Machine-learning estimates, not calculations

W(110) deposited on Sr-ended SrHfO3(010) by surrogate r2SCAN+rVV10 (remark: this method failed a lab check: a work of adhesion's change between two substrates) => work of separation 1.23 J/m2
CuAlS2(110)/ZrS3(001) stack by surrogate r2SCAN+rVV10 => work of separation 0.34 J/m2